Approximate values from a learned model for possibly hypothetical materials (not first-principles results):

ML-r²SCAN gives CoZn2Ga2Ge (Amm2, #38) a shear modulus of 52 GPa.
ML-r²SCAN predicts that Cu2PdAu2Zn2 (C2/m, #12) has a shear modulus of 35.2 GPa.
ML-r²SCAN gives Nb5Co4CrAl2Ge3 (C2) a shear modulus of 105 GPa.
ML-r²SCAN predicts that ThRuAsN (P4/nmm, #129) has a shear modulus of 61 GPa.
ML-r²SCAN gives Er3SiBi2TeSe7 (Cmcm, #63) a shear modulus of 19.2 GPa.
ML-PBEsol predicts that Ti2RuP2 (P4/mbm, #127) has a shear modulus of 104 GPa.
ML-r²SCAN predicts that Sr2Sb2Sn3 (C2/m) has a shear modulus of 18.5 GPa.
ML-r²SCAN gives In7Sb4IrAu12 (Immm, #71) a shear modulus of 21.6 GPa.
ML-r²SCAN gives Co2Te3 (R-3c) a shear modulus of 49 GPa.
ML-r²SCAN gives HfTi3TaN5 (Imm2) a shear modulus of 189 GPa.
ML-r²SCAN predicts that Tl3GeSNO4 (Cmm2, #35) has a shear modulus of 9.8 GPa.
ML-r²SCAN gives TbThPd (P42/mcm, #132) a shear modulus of 23.2 GPa.
ML-r²SCAN gives CaGeAsP (R3m, #160) a shear modulus of 20.5 GPa.
ML-r²SCAN predicts that Ca2MgMoN4 (Pmn21, #31) has a shear modulus of 35.9 GPa.
ML-r²SCAN gives Sc4CoAg3 (P4/mmm, #123) a shear modulus of 38.2 GPa.
ML-r²SCAN gives Ti3Ni7 (C2/m) a shear modulus of 81 GPa.
ML-r²SCAN gives K5Rb2Cu2AuO2 (I4/mmm, #139) a shear modulus of 9.3 GPa.
ML-r²SCAN predicts that Ca6Au5P (Cmmm) has a shear modulus of 24.7 GPa.
ML-r²SCAN gives ScCo3GePd2C2 (P6/mmm, #191) a shear modulus of 75 GPa.
ML-r²SCAN+U predicts that Pb4Fe3InO4(BO3)4 (P-1) has a shear modulus of 36.5 GPa.
ML-r²SCAN+rVV10 gives Ge16BiH32C16NO2 (P-1) a shear modulus of 9.3 GPa.
ML-r²SCAN+rVV10 predicts that NaNb8In (P4/nmm, #129) has a shear modulus of 26.9 GPa.
ML-r²SCAN+rVV10 predicts that C13H11BrO2S (P-1, #2) has a shear modulus of 5.1 GPa.
ML-r²SCAN predicts that ordered BaIn1.5Al0.5Ru2 (P-4m2, #115) has a shear modulus of 25.7 GPa.
ML-r²SCAN gives Rh2Pd9In (P4/mmm, #123) a shear modulus of 59 GPa.
ML-r²SCAN predicts that Sc3PS2 (P-3m1) has a shear modulus of 67 GPa.
ML-r²SCAN gives ThTi2Ru4I2 (Fd-3m) a shear modulus of 32.5 GPa.
ML-r²SCAN+rVV10 predicts that Y2Mo2Pb2O5 (I4/mmm, #139) has a shear modulus of 43.4 GPa.
ML-PBEsol gives ZrW2Au3 (P32) a shear modulus of 68 GPa.
ML-r²SCAN predicts that YSc2Zn9 (R-3m, #166) has a shear modulus of 54 GPa.
ML-PBEsol gives Li10CaFe9Si2 (P3, #143) a shear modulus of 29.1 GPa.
ML-r²SCAN gives Th3Tc2Au (P4/mmm) a shear modulus of 30.8 GPa.